Cr3SBr7 (space group P3m1, trigonal) by ML-r2SCAN+U+rVV10 → ΔHf -0.98 eV/atom
Ac3AlSe6 (space group Cmc21, orthorhombic) by ML-r2SCAN+rVV10 → ΔHf -2.02 eV/atom
MnYN2 (space group I-42d, tetragonal) by ML-DFT (r2SCAN) → ΔHf -1.07 eV/atom
TaVPd (space group P4/nmm, tetragonal) by ML-DFT (r2SCAN) → ΔHf -0.24 eV/atom